Rough figures, taken from calculations and perturbed at random.

What does approximate HSE06 give for the binding energy (positive if they attract) (between neutral defects) of N on Si's site next to interstitial Ni in diamond cubic Si (Fd-3m) (remark: the host may rearrange around N_Si–Ni_i(0))? 0.6 eV.
The short answer is that the approximate HSE06 binding energy (positive if they attract) (between neutral defects) for B on C's site next to N on C's site in C (Fd-3m) is about 5.5 eV.
The approximate HSE06 value of the binding energy (positive if they attract) (between neutral defects) for the Mo$_{\mathrm{W}}$–Cl$_{\mathrm{S}}$ pair in tungstenite (tungsten disulfide) (P6$_3$/mmc, #194) is about 0.76 eV.
Entry for the Y$_{\mathrm{Hf}}$–Sn$_{\mathrm{Hf}}$ pair in m-hafnia: approximate HSE06 binding energy (positive if they attract) (between neutral defects) = about 0.5 eV.
The binding energy (positive if they attract) (between neutral defects) obtained with approximate HSE06 for the Te$_{\mathrm{Si}}$–Te$_{\mathrm{Si}}$ pair in silicon (Si) is 1.1 eV.
Approximate HSE06 | interstitial H next to interstitial H in bixbyite In2O3 (Ia-3) | binding energy (positive if they attract) (between neutral defects) | about -0.5 eV
We report the approximate HSE06 binding energy (positive if they attract) (between neutral defects) for the Cu$_{\mathrm{i}}$–In$_{\mathrm{Si}}$ pair in silicon (Si) as 1.53 eV.
As for the v$_{\mathrm{Ga}}$–Sn$_{\mathrm{Ga}}$ pair in β-gallium(III) oxide (remark: Sn_Ga–v_Ga can rearrange into a lower defect; v_Ga can rearrange into a lower defect), the binding energy (positive if they attract) (between neutral defects) with approximate HSE06 comes out at 4.20 eV.
